Output of a DFT surrogate.

K₂CuCo₂(SH)S₃ (Aem2) by ML-r²SCAN → formation enthalpy -0.73 eV atom⁻¹
monolayer GaS on Pd(111) by ML-r²SCAN+rVV10 with HSE06 band edges (remark: this method failed a lab check) → E_c − E_F at the interface 1.16 eV
Ca₃Bi₂Te (001) (I4/mmm) by ML-r²SCAN → surface formation energy 0.34 J/m2
BaCaTi₂O₆ (C2/c) by ML-HSE → formation enthalpy -3.19 eV atom⁻¹